ML-r²SCAN+rVV10 with HSE06 band edges gives In vacancy in InFeAlN3 in Imm2 (in the growth that favours it most) (remark: further charges may be stable) a formation energy (E_F = E_g/2) of 4.95 eV.